- LuZnAsO in R-3m, Zn on Lu's site: ML-r²SCAN with HSE06 band edges (remark: further charges may be stable) ε(+/0) − Ev 0.01 eV
- Cs4HgCdSn2 in Pmma, interstitial hydrogen atom: ML-r²SCAN with HSE06 band edges (remark: further charges may be stable) ε(+/0) − Ev 0.51 eV
- Ag3NbTe4 in P-43m, silver self-interstitial: ML-r²SCAN+rVV10 with HSE06 band edges (remark: further charges may be stable) ε(+/0) − Ev 1.11 eV
- Rb3KAu6S5 in P31m, Cl on S's site: ML-HSE06 (remark: further charges may be stable) ε(+/0) − Ev 1.60 eV